Furthermore, Ce2Hg17O3 exhibits an ML-estimated Debye θ of 84 K.

Actually the ML-estimated total thermal conductivity of CaZn(TiO3)2 is 3.1 W/(m K).

The ML-estimated enthalpy of formation of CoRh3 is roughly -0.01 eV/atom.

Slide 4: AsH5K2O6 at a glance
ML-estimated volume per atom: 12.30 Å³

The ML-estimated longitudinal sound velocity of CdTiCo2Sb2 is 4.69 km/s at ambient temperature.

Summary
CuGa0.98In0.02S2
ML-estimated refractive index: 2.58

Room-temperature ML-estimated bulk modulus of NbAsO: 187 GPa

Hint: MnCu2SiC6S5N6 has an ML-estimated volume per atom of 19.42 Å³.